Formula	Symmetry	Functional	ε2^inter(3 eV)
Pd8Ni16In3Li6Na3	C2/m	ML-r²SCAN	9.1